Within ML-r2SCAN+rVV10 and HSE06, HfIn2ZnN4 [Pmn21] is found to have a static dielectric constant of 11.3.
Within ML-r2SCAN meta-GGA, AlHgLa3S7 [P63] is found to have a static dielectric constant of 18.5.
Within ML-r2SCAN+U, with HSE06's ε∞, Hg3TeO6 [R-3] is found to have a static dielectric constant of 12.4.
Within ML-r2SCAN meta-GGA, Bi2Gd4O9 [P-3m1] is found to have a static dielectric constant of 21.8.